Estimates for ideal, clean interfaces

Ca₃SiO(001) [Pnma] on top of CuRhO₂(101̄4) [R3̄m] by ML-r2SCAN+rVV10 => interface separation energy 3.54 J/m²